Estimates only: a machine-learned model predicted what each named method would give, and no value below is a calculation or measurement. Some random noise has been added.

The entry for a pair made of an O-site vacancy and a Zn-on-Zr substitution in Hf1 O4 Zr1 (Pc, #7, chemically ordered alloy) records the estimated HSE06 binding energy of the complex for neutral pair from neutral constituents (isolated defects minus complex) as about 5.9 eV.
Estimated HSE06 predicts the binding energy for neutral defects (energy cost of separating the pair) for the Zn_i–Te_S pair in 2H-MoS2 to be about 0.5 eV.
Note on Nb-terminated NbB2(0001) (aluminium diboride structure) covered first with sulfur at 2.7 atoms per nm² and then with In(101) (remark: this method has passed no lab check, and failed one on pairs that react): interfacial work of separation with estimated r²SCAN+rVV10 is about 2.65 J/m^2.
The estimated HSE06 value of the E_b (energy cost of separating the pair) for neutral pair from neutral constituents for the Cr_i-Zn_i complex in ZnGaInO4 (P2/m, chemically ordered alloy) is about -0.7 eV.
For Ti-site Sn paired with a Zn interstitial in tetragonal STO, estimated HSE06 gives the binding energy (> 0 is attractive) for neutral pair from neutral constituents as 0.6 eV.
Question: For the Bi(0001)/Al-terminated Nb2AlC(0001) (211 MAX structure) interface after the addition of manganese at a coverage of 1.29 ML (remark: this method has passed no lab check, and failed one on pairs that react), what is the film-substrate work of separation (including relaxation, with the impurity remaining on the surface where it is more stable) in estimated r²SCAN+rVV10? Answer: 2.0 J/m^2.
The estimated HSE06 functional places the association energy (neutral defects, > 0 is attractive) for the Bi_{Si}–Al_{i} pair in silicon at 0.1 eV.
The relaxed separation energy per unit area obtained with estimated r²SCAN for the V(110)/MgAl2O4(001) (spinel structure) junction incorporating 1/2 ML of sulfur (remark: not checked against measurements) is about 0.2 J/m^2.
Next is an interface between TaS2 (relaxed from COD 9007815) and Si(100) containing an interstitial tungsten atom (remark: an idealized interface), where estimated r²SCAN puts the segregation energy (minimum dopant energy over interface sites minus its energy within the semiconductor) at -2.19 eV.
Within estimated r²SCAN, the best-site segregation energy (interface minus semiconductor interior) for interstitial vanadium in the interfacial region of GdSi2/Si(100) (remark: an idealized interface) comes to -2.12 eV.
Note that the estimated HSE06 binding energy E$_b$ (neutral pair from neutral constituents, positive = bound) for a complex of vanadium at the Si position and S at the Ge position in zinc-blende Si$_{0.5}$Ge$_{0.5}$ (F$\bar{4}$3m, alloy with ordered site occupancy) is 2.2 eV.
Method: estimated r²SCAN; property: relaxed work of separation (impurity left on the energetically preferred surface); structure: W(110)/Co-terminated CoSi(111) (FeSi structure) with a sheet density of 1.3e15 chlorine atoms per cm² between film and substrate (remark: not checked against measurements); value: 0.4 J/m^2.
The estimated HSE06 value of the complex binding energy (neutral pair from neutral constituents, isolated defects minus complex) for a defect pair of Re at the Si position and the vanadium interstitial in zincblende SiGe (an ordered alloy) is about 2.6 eV.
Within the estimated r²SCAN approximation, the dopant segregation energy (best interface site relative to the semiconductor interior, negative if the interface is preferred) for an extra chromium atom between lattice sites at the buried interface of Pt3In-covered Si(110) (remark: an idealized interface) takes the value -1.9 eV.
In this work, the binding energy (positive if they attract) (between neutral defects) for the Cu_Ti–Ge_Ti pair in rutile (titanium(IV) oxide) at the estimated HSE06 level is about 0.2 eV.
